Estimates, from a fitted model

// Zr2HgPdF11: ML-estimated volume per atom is 15.41 Å³

// Tm3Ti5Al15O37: ML-estimated volume per atom is 9.51 Å³

// Na14 O14 Pr3 Rb2 (space group Immm): ML-estimated volume per atom is 15.58 Å³

// SrCaYb4O8: ML-estimated volume per atom is 13.20 Å³

// S4 Y2 Zn1: ML-estimated volume per atom is 24.4 Å³

// As1 K1 O9 Te2: ML-estimated volume per atom is 15.39 Å³